Note: every value here is a machine-learned estimate of the named method's result; none was calculated or measured. Some random noise has been added.

Modelling the defect in Ge made by adding an interstitial sodium atom to a vacancy decorated with four Bi on adjacent substitutional sites (remark: all defects neutral) with ML-HSE06, one finds that the incremental interstitial binding energy is 0.9 eV.
According to ML-HSE06, the binding energy of the complex (neutral defects, > 0 is attractive) for the F_C–Co_i complex in diamond (C) equals 7.7 eV.
Modelling the V(O)–Fe(Hf) center in o-HfO2 (Pca21) with ML-HSE06, one finds that the binding energy (positive if they attract) (between neutral defects) is 4.1 eV.
In the case of interstitial niobium neighboring a platinum-on-silicon substitution in alpha-quartz SiO2, the binding energy (positive if they attract) (between neutral defects) from ML-HSE06 is 10.45 eV.
Applied to the (Zn_{i}–Y_{Ga}) defect complex in InGaZnO4 (P2/m, an ordered alloy), ML-HSE06 gives the binding energy (positive if they attract) (between neutral defects) as 0.4 eV.
Density functional theory with ML-r²SCAN+rVV10 puts the impurity-modified work of separation for the Ni(111)/TaN(001) (rock salt structure) stack with 3.1 magnesium atoms per square nanometre between the layers (remark: this method has passed no lab check, and failed one on pairs that react) at 2.45 J/m^2.
In the ML-HSE06 description of diamond cubic elemental silicon containing one oxygen atom in an interstitial position attached to the Sn4V cluster, the trapping energy (energy released when the neutral cluster binds one more neutral interstitial) is about 0.4 eV.
The binding energy (positive if they attract) (between neutral defects) that ML-HSE06 assigns to a substitutional Cl impurity at the O site paired with a substitutional Hf impurity at the Zn site (Cl_O–Hf_Zn) in wurtzite zinc oxide is -1.6 eV.
Note that the ML-HSE06 E_b for neutral defects (positive = bound) for Fe on Si's site next to interstitial O in zinc-blende SiGe (F-43m, an ordered alloy) is about 0.8 eV.
